Estimated by a model fitted to DFT

Sr (001) deposited on Ti-terminated Ti2SC (0001) (211 MAX type) was studied in estimated r2SCAN+rVV10 (remark: this method has passed no lab check, and failed one on pairs that react), where its work of separation equals 1.6 J/m².